orthorhombic perovskite bismuth indate (Pna21), chlorine atom occupying an oxygen lattice site (Cl_O), at the defect's most favorable μ limit by ML-r²SCAN with HSE06 band edges (remark: further charges may be stable) => formation energy (E_F = E_g/2) 2.22 eV
InAlSb2 (R3m), tin atom occupying an indium lattice site (Sn_In), at the defect's most favorable μ limit by ML-r²SCAN+rVV10 with HSE06 band edges (remark: further charges may be stable) => formation energy (E_F = E_g/2) 0.34 eV
Cd4TeSe3 (P-43m), cobalt atom occupying a cadmium lattice site (Co_Cd), at the defect's most favorable μ limit by ML-r²SCAN+rVV10 with HSE06 band edges (remark: further charges may be stable) => formation energy (E_F = E_g/2) 0.34 eV
strontium stannate (SrSnO3) (I4/mcm), nitrogen atom occupying an oxygen lattice site (N_O), at the defect's most favorable μ limit by ML-r²SCAN with HSE06 band edges (remark: further charges may be stable) => formation energy (E_F = E_g/2) 2.97 eV
gallium(III) nitride (GaN) (P63mc), chlorine interstitial defect (Cl_i) by an ML model of the study of a defect (r²SCAN, against HSE06's band edges) (remark: further charges may be stable) => formation energy of the defect with the Fermi level at mid-gap, under growth conditions that favour it 8.13 eV
Li4SrP2 (R-3m), Tb on Li's site, in the growth that favours it most by ML-r²SCAN with HSE06 band edges (remark: further charges may be stable) => formation energy (E_F = E_g/2) 0.68 eV
RbBiO2 (C2/c), interstitial O by an ML model of the study of a defect (r²SCAN, against HSE06's band edges) (remark: further charges may be stable) => formation energy of the defect with the Fermi level at mid-gap, under growth conditions that favour it 0.95 eV
diindium pentatelluride (In2Te5) (Cc), hydrogen interstitial defect (H_i) by an ML model of the study of a defect (r²SCAN+rVV10, against HSE06's band edges) (remark: further charges may be stable) => formation energy of the defect with the Fermi level at mid-gap, under growth conditions that favour it 1.36 eV